Estimates, from a fitted model

For each compound: ML-estimated unit-cell parameter a [Å]; ML-estimated formation enthalpy [eV/atom]
Pm-3m La<sub>3</sub>SrO 5.171 -1.33
P63/mmc Mg1.4ZrCu0.6 6.35 -0.14
P-3m1 Hg1.99Mn3Te0.01 4.424 -0.02
Fm-3m RbAg<sub>2</sub>BiF<sub>6</sub> 8.43 -2.00
Fm-3m EuBa<sub>2</sub>TaO<sub>6</sub> 8.44 -3.44
I4mm GdAl<sub>3</sub>Mg 4.596 -0.36
P6/mmm GdPt<sub>4</sub>B 5.124 -0.78
Fd-3m LiCr0.16Mn1.84O4 8.58 -2.09